Every entry in this file is a machine-learned estimate of what the listed functional would return, not a calculated or measured result. Some random noise has been added.

Property: binding energy (energy released when two neutral defects form a neutral pair); system: an extra Ag atom between lattice sites adjacent to the Mn interstitial in bulk 2H-WS2; ML-estimated HSE06 value: 0.35 eV.
[ML-estimated r2SCAN] The segregation energy (negative when the best interface site is more stable than a site inside the semiconductor) for the Au_i defect at the interface that Si(110) forms with La2Ni3 (relaxed from COD 1540869) (remark: an idealized interface) is -3.8 eV.
For the dopant-decorated vacancy ZnAs2V in germanium (remark: all defects neutral), the ML-estimated HSE06 overall binding energy is 4.2 eV.
The predicted impurity-modified work of separation for an interface holding 0.50 ML of F between Ag(111) and Ta-ended aluminium diboride-type TaB2(0001) (remark: this method has passed no lab check, and failed one on pairs that react), using ML-estimated r2SCAN+rVV10, is 1.68 J/m2.
When Mo at a site normally held by W directly beside an adsorbed Cu atom in monolayer WSe2 is treated with ML-estimated HSE06, the pair binding strength (energy by which the neutral pair lies below its separate neutral constituents) is 1.89 eV.
Estimated sequential binding energy (energy with which the preformed neutral cluster holds one further neutral interstitial) for a single Pd interstitial trapped by a cluster of one Mg substituted next to a vacancy in Si (Fd-3m) (ML-estimated HSE06): about 3.17 eV.
At the ML-estimated HSE06 level, the defect binding energy (pair and separate parts all uncharged, positive means bound) for Cl substituting for C and one As atom in place of a host C atom side by side in SiC (F-43m) is 0.53 eV.
Property: segregation energy (energy change on moving the dopant from inside the semiconductor to its most stable interface site); system: C on a host lattice site sitting between the Pd2Ge film and the Si(111) surface (remark: an idealized interface); ML-estimated r2SCAN value: about -0.45 eV.
Checked the ML-estimated HSE06 pairwise binding energy for the first-neighbour pair formed by the Hf interstitial and an extra Mn atom between lattice sites in germanium (remark: all defects neutral) and got about 2.0 eV.
